Estimates, from a fitted model

Columns: ML-estimated thermal expansion coefficient [10⁻⁶/K]; ML-estimated formation enthalpy [eV/atom]
lutetium bismuth oxide (LuBiO₃) 9.5 -2.52
Fe₂BV₃O₁₂ 5.7 -2.20
strontium erbium nickel oxide (SrEr₂NiO₅) (Pnma) 11.3 -3.14
Al₃Ni₁₈Bi₃Mo₄C₁₄ 9.6 0.03
calcium iron hydride (Ca₂FeH₆) 15.8 -0.57
strontium neodymium niobium oxide (Sr₂NdNbO₆) 8.8 -3.34
Tm₀.₂Yb₁.₈Si₂O₇ 4.8 -3.50
lithium neodymium niobium sulfide (LiNd₂Nb₃S₁₁) 13.7 -1.48